Calculated results with some random noise added

| compound | space group | system | method | remark | result |
|---|---|---|---|---|---|
| zinc-blende InP | F-43m | Cd on In's site next to Zn on In's site | approximate HSE06 | the host may rearrange around Cd_In–Zn_In(0) | reaction energy gain for Cd_In(-1) + Zn_In(-1) + 2 h⁺ → Cd_In–Zn_In(0) 0.57 eV |
| 2H-WSe2 | P63/mmc | Cl on Se's site next to a vacancy of Se | approximate HSE06 | - | energy gain upon Cl_Se(0) + v_Se(-1) → Cl_Se–v_Se(-1) 1.21 eV |
| silicon | - | interstitial Li next to interstitial O | approximate HSE06 | - | binding energy of the neutral pair 0.64 eV |
| bulk 2H-MoS2 | - | C_S-C_S pair | approximate HSE06 | - | binding energy when E_F lies at the conduction band's bottom 0.84 eV |
| sinoite (Si2N2O) | - | P_Si-H_i complex | approximate HSE06 | - | binding energy (positive if they attract) (P_Si(-1) + H_i(-1) → P_Si–H_i(-2)) 0.19 eV |
| monoclinic ZrO2 | - | Si substituting for Zr adjacent to a single O interstitial | approximate HSE06 | - | pair binding energy (Si_Zr(0) + O_i(-2) → Si_Zr–O_i(-2)) 0.37 eV |
| bixbyite Sc2O3 | - | Al on Sc's site next to a vacancy of O | approximate HSE06 | - | complex binding energy for total charge +2 0.64 eV |
| HfZrO4 | Pc | first-neighbour pair formed by the W_Hf substitutional defect and the Al_Zr substitutional defect, an ordered alloy | approximate HSE06 | - | fixed-charge binding energy for Al_Zr(-1) + W_Hf(-2) → Al_Zr–W_Hf(-3) -0.09 eV |
| germanium | - | Ga atom occupying a Ge site next to the Ge vacancy | approximate HSE06 | - | binding energy of the complex formed via Ga_Ge(-1) + v_Ge(-2) → Ga_Ge–v_Ge(-3) -0.28 eV |
| h-BN | P63/mmc | C at a B site beside Al replacing a B atom | approximate HSE06 | some electrons of Al_B–C_B(-2) may be the host's own; the host may rearrange around Al_B–C_B(-2); some electrons of Al_B(-2) may be the host's own | energy gain upon Al_B(-2) + C_B(0) → Al_B–C_B(-2) 0.22 eV |
| ZrSiO4 | I41/amd | Al_Si-Al_Si pair | approximate HSE06 | - | binding energy (positive if they attract) (between neutral defects) 1.08 eV |
| bixbyite In2O3 | - | F on O's site next to Hf on In's site | approximate HSE06 | - | binding energy (positive if they attract) (Fermi level at the host's own trapped hole's level) -0.36 eV |
| rhombohedral LaAlO3 | - | Mg_Al-N_O pair | approximate HSE06 | - | binding energy (positive if they attract) (Mg_Al(-1) + N_O(+4) → Mg_Al–N_O(+3)) 1.47 eV |
| monoclinic HfO2 | - | Hf monovacancy with an extra Li atom between lattice sites as its nearest neighbour | approximate HSE06 | the host may rearrange around v_Hf–Li_i(+2); a lower state of v_Hf–Li_i(+2) may be missing; v_Hf(+1) can rearrange into a lower defect; the host may rearrange around v_Hf(+1); a lower state of v_Hf(+1) may be missing | binding energy (positive if they attract) (v_Hf(+1) + Li_i(+1) → v_Hf–Li_i(+2)) 1.62 eV |
| 4H-silicon carbide | - | pair made of substitutional vanadium on the silicon site and substitutional beryllium on the silicon site | approximate HSE06 | - | association energy for neutral defects (positive = bound) 1.29 eV |
| rutile GeO2 | P42/mnm | complex of a single Ga atom replacing Ge and N occupying one O site at nearest-neighbour separation | approximate HSE06 | Ga_Ge–N_O(+4) may not be converged; N_O(+5) can rearrange into a lower defect; N_O(+5) may not be converged; the host may rearrange around N_O(+5) | binding energy with the Fermi level at the valence band's top 2.64 eV |